Machine-learning estimates, not calculations

| Formula | Symmetry | Case | Functional | Remark | Result |
|---|---|---|---|---|---|
| 4H-SiC | P63mc | Ag on C's site next to Mg on Si's site | ML-HSE06 hybrid DFT | - | binding energy (positive if they attract) (Ag_C(+2) + Mg_Si(0) → Ag_C–Mg_Si(+2)) 2.75 eV |
| diamond cubic Si | Fd-3m | C on Si's site next to O on Si's site | surrogate HSE06 hybrid DFT | shallow levels aren't counted | transition level below conduction band (0/-1) 0.08 eV |